Machine-learning estimates for known or invented materials (not first-principles results):

ML-DFT (r2SCAN) run on La11Mn4Ge6 [C2/m] finished: total DOS at the Fermi energy = 0.554 per eV per atom
ML-DFT (r2SCAN) run on Ba4Co [Pm-3m, cubic] finished: total DOS at the Fermi energy = 0.83 per eV per atom
ML-DFT (r2SCAN) run on Ge2P4V [P63/mmc, hexagonal] finished: total DOS at the Fermi energy = 0.190 per eV per atom
ML-r2SCAN+rVV10 run on PtCr3 [Pnma] finished: total DOS at the Fermi energy = 0.576 per eV per atom